A fitted model's guesses for known or invented materials (not simulated directly).

SrSnO3/SrTixGe1−xO3 (x = 0.25) heterostructure, strained to NaNbO3 (001) by an ML model of a dielectric-dependent hybrid with spin–orbit coupling (remark: this method failed a lab check) => CBO (SrTi0.25Ge0.75O3 − SrSnO3) 0.28 eV